* CaB2O4 (I422): ML-DFT-HSE06 electronic permittivity 2.73
* CaGa2S4 (Fddd), Ni on Ga's site: ML-r²SCAN with HSE06 band edges (remark: further charges may be stable) transition level above valence band (+1/0) 0.58 eV
* solid solution of antimony in silver at a temperature of 550 K: ML-DFT-r2SCAN free energy of segregation to grain boundaries -0.17 eV
* BaCdTe$_{2}$ (P3m1): ML-r²SCAN+rVV10 shear modulus 10.5 GPa